Calculated results with some random noise added

1. zincite (ZnO), V_Zn defect and a single In atom replacing Zn on neighbouring sites: approximate HSE06 binding energy (positive if they attract) (In_Zn(+1) + v_Zn(-2) → In_Zn–v_Zn(-1)) 1.14 eV
2. α-quartz SiO2, Ga on Si's site next to N on O's site: approximate HSE06 energy of the +1/0 transition above the valence band top 1.76 eV
3. Al2O3, H_i in charge state -1, corundum: approximate HSE06 migration barrier (in all three dimensions) 1.08 eV
4. InGaZnO4 (space group P2/m), H atom at an interstitial site beside substitutional Sn on the Ga sublattice, an ordered alloy: approximate HSE06 complex binding energy for total charge +2 -0.3 eV
5. hexagonal La2O3, Al-on-La substitution immediately neighbouring N at a site normally held by O: approximate HSE06 equilibrium binding energy at the conduction band's bottom -0.42 eV
6. wurtzite GaN, germanium replacing a gallium atom next to magnesium at a gallium site: approximate HSE06 association energy for Ge_Ga(+1) + Mg_Ga(-1) → Ge_Ga–Mg_Ga(0) 0.56 eV
7. HfO2 (space group Pca21), Si occupying one Hf site immediately neighbouring one F atom in place of a host O atom: approximate HSE06 (remark: some electrons of F_O–Si_Hf(-2) may be the host's own) energy of the -1/-2 transition below the conduction band bottom 0.7 eV
8. InGaAs2 (space group P-4m2), Hf_i in charge state +2, ordered zinc-blende: approximate HSE06 migration enthalpy (within the (0 0 1) plane) 1.87 eV
9. β-Ga2O3, interstitial H next to interstitial O: approximate HSE06 binding energy (positive if they attract) (H_i(+1) + O_i(+1) → H_i–O_i(+2)) -0.37 eV
10. zinc-blende InP (space group F-43m), nearest-neighbour pair of Be on the In sublattice and a single C atom replacing P: approximate HSE06 complex binding energy, Be_In(-1) + C_P(-1) + h⁺ → Be_In–C_P(-1) -0.41 eV
11. cuprite (Cu2O), Cu vacancy next to a V_O vacancy: approximate HSE06 (remark: the host may rearrange around v_Cu(0)) binding energy (positive if they attract) (v_Cu(0) + v_O(0) → v_Cu–v_O(0)) -0.34 eV
12. w-AlN, B on Al's site next to Zr on Al's site: approximate HSE06 binding energy of the pair in charge state +1 0.34 eV
13. C, diffusing F interstitials in the +1 charge state, diamond-cubic: approximate r2SCAN (remark: The program warned of excitonic_instability at the lowest form or on the highest hop, so an electronic state may not be the lowest; At the highest saddle the closed shell isn't the lowest electronic state; If the spin changes on the way, to 2 unpaired electrons, the barrier in HSE06 could be as low as 4.49 eV) migration barrier (in all three dimensions) 4.43 eV
14. rhombohedral LiTaO3, C_O–V_O pair carrying total charge 0: approximate r2SCAN (remark: The lowest form's or the saddle's largest moves, in the smaller cell and then in HSE06, add up to over 0.8 Å, so HSE06's value is less sure) long-range migration barrier (within the (0 0 1) plane) 1.89 eV
15. c-In2O3, C_O substitution beside Al at an In site: approximate HSE06 binding energy of the neutral pair 1.11 eV
16. rock-salt MgO, B in place of one Mg atom next to a F_O substitution: approximate HSE06 (remark: B_Mg–F_O can rearrange into a lower defect) transition level below conduction band (0/-1) 0 eV